{"compound": "non-crystalline 70.5HfO2·24.2SiO2·5.3Sc2O3", "method": "ML-r2SCAN+rVV10", "remark": "a learned potential made the glass", "energy of formation [eV per atom]": -3.55}
{"compound": "tetragonal copper gallium sulfide (101) on top of CaFe2O4-type strontium yttrium oxide (001), fit 2", "method": "ML-r2SCAN+rVV10 with HSE06 band edges", "VBM of CuGaS2 relative to SrY2O4 [eV]": 1.79}
{"compound": "cubic ZrIr3(111)/cubic Ca3SnO(110) stack", "method": "ML-r2SCAN+rVV10 with HSE06 band edges", "remark": "this method failed a lab check", "Schottky barrier Φ_n [eV]": 0.62}
{"compound": "AlGaN2(10-10)/RhGa interface", "method": "ML-r2SCAN with HSE06 band edges", "remark": "this method failed a lab check", "Schottky barrier Φ_n [eV]": 1.97}
{"compound": "Sr3ZrO5", "space_group": "C2", "system": "Ge on Zr's site", "method": "ML-r2SCAN with HSE06 band edges", "remark": "further charges may be stable", "transition level ε(+1/0) measured from the VBM [eV]": 0.89}
{"compound": "Fe", "space_group": "Im-3m", "system": "dilute limit of Bi doping", "method": "ML-DFT-r2SCAN", "solution energy referenced to the solute's elemental chemical potential [eV]": 2.71}
{"compound": "P63/mmc Ti2AlC(0001) on P6/mmm ZrB2(11-20), fit 2", "method": "ML-r2SCAN+rVV10", "remark": "this method failed a lab check", "work of separation [J/m2]": 4.74}
{"compound": "Zn7CdS8", "space_group": "R-3m", "system": "temperature: 300", "method": "ML-DFT-r2SCAN", "direction-averaged phonon thermal conductivity of the isotopically pure crystal at 300 K from the Boltzmann transport equation with r2SCAN [W/(m·K)]": 5.8}
{"compound": "CuPd(110) on top of yttrium fluoride (010) (β-YF3 structure)", "method": "ML-r2SCAN+rVV10", "remark": "this method failed a lab check", "work of separation [J/m2]": 0.47}
{"compound": "TiNb3", "space_group": "P2/m", "system": "neutral Ti vacancy, Ti-rich", "method": "ML-DFT-r2SCAN", "energy of formation [eV]": 2.62}
{"compound": "InLaBaO4", "space_group": "P2_1/c", "method": "ML-DFT-r2SCAN", "electronic dielectric constant": 4.18}
{"compound": "AlGaSb (31.25% Al)/In0.1875Al0.8125As0.9375Sb0.0625 heterojunction (substrate: GaSb(110))", "method": "ML-HSE06 with spin–orbit coupling", "remark": "this method failed a lab check", "VBM of Al0.3125Ga0.6875Sb relative to In0.1875Al0.8125As0.9375Sb0.0625 [eV]": 0.61}
{"compound": "SnCaSr2O5", "space_group": "Imma", "method": "ML-DFT-HSE06", "static dielectric constant κ": 17.3}
{"compound": "LaMn4AuSe8", "space_group": "F-43m", "method": "ML-DFT-HSE06", "estimated energy band gap [eV]": 0.00}
{"compound": "Sr14Sn8Se21S2", "space_group": "P-3c1", "method": "ML-r2SCAN+rVV10", "electron effective mass m* [m₀]": 0.33}
{"compound": "ThPo3", "space_group": "P2_1/m", "method": "ML-HSE06+D3", "formation energy [eV per atom]": -0.83}